Values estimated by a neural network for materials that may not exist:

When Bi2ZnSe4 [Fd-3m, cubic] (T = 300 K) is calculated with ML-r²SCAN+rVV10, the isotopically pure lattice thermal conductivity is 1.73 W/(m K).
When BaB4Se7 [Pmn2_1, orthorhombic] (T = 300 K) is calculated with ML-r2SCAN, the isotopically pure lattice thermal conductivity is 3.6 W/(m K).